Within ML-DFT-r2SCAN, Zr₁₆CuAg₃Rh₄ (P4/mmm) (remark: without LO-TO splitting) is found to have a top zone-centre optical mode of 241 cm-1.